Estimates for ideal, clean interfaces

ML-predicted r²SCAN+rVV10 run on TiB2(10-11) (P6/mmm) deposited on Fe3C(110) (Pnma) finished: work of separation per unit area = 4.28 J/m2
ML-predicted r²SCAN+rVV10 run on BaTiO3(010) (Amm2) deposited on AlF3(10-14) (R-3c) finished: work of separation per unit area = 1.45 J/m2
ML-predicted r²SCAN+rVV10 run on Ba(110) on Ta2B(101) (CuAl2 structure) (remark: this method has passed no lab check, and failed one on pairs that react) finished: interface separation energy = 1.93 J/m2
ML-predicted r²SCAN+rVV10 run on Pd2B(101) (Pnnm) deposited on TiTe2(0001) (P-3m1) finished: work of separation per unit area = 0.94 J/m2
ML-predicted r²SCAN+rVV10 run on Li(110) (Im-3m) deposited on NbN(100) (Fm-3m) finished: work of separation per unit area = 1.7 J/m2
ML-predicted r²SCAN+rVV10 run on Co(0001) (P63/mmc) deposited on GaO2H(100) (Pnma) (remark: this method failed a lab check: work of separation) finished: work of separation per unit area = 0.81 J/m2
ML-predicted r²SCAN+rVV10 run on Pd3B(001) (Pnma) deposited on MgNb2O6(100) (Pbcn) (remark: this method failed a lab check: work of separation) finished: work of separation per unit area = 1.21 J/m2
ML-predicted r²SCAN+rVV10 run on YZn(110) (Pm-3m) deposited on Zr3Te(110) (I-4) finished: work of separation per unit area = 2.77 J/m2
ML-predicted r²SCAN+rVV10 run on Fm-3m BaS(100) on Fm-3m CdF2(111) finished: work of separation per unit area = 0.69 J/m2
ML-predicted r²SCAN+rVV10 run on NdZn(110) (Pm-3m) deposited on CuAl(11-2) (C2/m) finished: work of separation per unit area = 2.55 J/m2
ML-predicted r²SCAN+rVV10 run on Sb2S3(101) (Pnma) deposited on PbTiO3(110) (Pm-3m) finished: work of separation per unit area = 0.62 J/m2
ML-predicted r²SCAN+rVV10 run on Pnma IrGe(011) on P63/mmc NiAs(10-10) finished: work of separation per unit area = 1.74 J/m2
ML-predicted r²SCAN+rVV10 run on Pd4S(100) (P-421c) deposited on Hf(10-10) (P63/mmc) finished: work of separation per unit area = 5.1 J/m2
ML-predicted r²SCAN+rVV10 run on Zn(10-10) (P63/mmc) deposited on TeO3(01-12) (R-3c) (remark: this method failed a lab check: work of separation) finished: work of separation per unit area = 3.33 J/m2
ML-predicted r²SCAN+rVV10 run on Os(10-10) (P63/mmc) deposited on GaN(10-10) (P63mc) (remark: this method failed a lab check: work of separation) finished: work of separation per unit area = 2.88 J/m2
ML-predicted r²SCAN+rVV10 run on Pm-3n V3Sb(100) on P63/m Nb3Te4(10-10) finished: work of separation per unit area = 1.99 J/m2